Rough figures, taken from calculations and perturbed at random.

In this work, the segregation energy per defect for the cobalt Σ5(210) boundary with an interstitial sulfur impurity at site #1 at the approximate r2SCAN level is -1.65 eV.
According to approximate HSE06+SOC, the segregation energy E_seg from the bulk for Ga for Si in plane 1 (site 1, with 3 Ge and 1 Si as neighbours) at a contact of amorphous Ti0.50(Si,Ge)0.50 on Si0.5Ge0.5, wide sample 10 equals about -0.41 eV.
Result for the P-on-Si substitution with 4 Co and 2 Si neighbours in the film of the a-Co0.50Si0.50-on-Si contact (site 2, sample 1), approximate r2SCAN (VASP, unrelaxed, k points: 2, spin: False) level, electron Schottky barrier shift ΔφBn: -0.02 eV.
Here the CBM of Si0.5Ge0.5 relative to Si for the interface of Si0.5Ge0.5 on Si(110) (remark: the alloy is an ordered stand-in) is given by approximate HSE06 as -0.1 eV.
The pair binding energy (energy released on pairing) for Sn_Ga• + F_i′ ⇌ (Sn_Ga-F_i)× for a defect pair of a F interstitial defect and a substitutional Sn impurity at the Ga site (F_i–Sn_Ga) in InGaZnO4 (P2/m, atomically ordered alloy) (remark: F_i can rearrange into a lower defect), according to approximate HSE06, is about 1.1 eV.
With exchange and correlation described by approximate PBE0, the pair binding energy (energy released on pairing) for Sr_La× + Sr_La• ⇌ (Sr_La-Sr_La)• for Sr on La's site next to Sr on La's site in rhombohedral LaAlO3 (R-3c) (remark: the host may rearrange around Sr_La–Sr_La(+1)) is about 0.6 eV.
